Machine-learned estimates follow: all values approximate what the named method would give, and none is a calculation or measurement. Some random noise has been added.

As for Mg substituting for Si located at the Si(111)/Ir2Si boundary (remark: an idealized interface), the interfacial segregation energy with ML-r2SCAN comes out at about -2.51 eV.
Here the relaxed separation work (lower of the values for leaving the impurity on the film or on the substrate) for a film of Ni(111) on rutile-type IrO2(110) with 10.0 atoms of B per square nanometre at the interface (remark: this method has passed no lab check, and failed one on pairs that react) is given by ML-r2SCAN+rVV10 as 4.0 J/m².
Estimated defect-defect binding energy for the Na_i defect and the H interstitial on neighbouring sites in α-quartz SiO2 (remark: all defects neutral) (ML-HSE06): 1.2 eV.
What does ML-HSE06 give for the pair binding strength (energy by which the neutral pair lies below its separate neutral constituents) of substitutional Te on the O site and an interstitial Cr atom in adjacent positions in the β-Ga2O3 lattice? about -0.2 eV.
Using ML-HSE06, we find that the binding energy for the Zr interstitial captured by a single Ti vacancy in TiO2 (P42/mnm) (remark: all defects neutral) is 8.90 eV.
